NCo2Si2 (I4/mmm, No. 139); ML-PBEsol; phonon-limited resistivity at 300 K 14.6 μΩ cm